At the ML-r²SCAN+rVV10 level, Se/S site exchange in SeS2 in P63/mmc, no. 194 (charge: 0) shows an energy to exchange two nearby atoms of 0.2 eV. At the ML-DFT (r2SCAN) level, Cu/Ru site exchange in Ru2CuHf3 in P4/mmm, no. 123 (charge: 0) shows an energy to exchange two nearby atoms of 0.2 eV.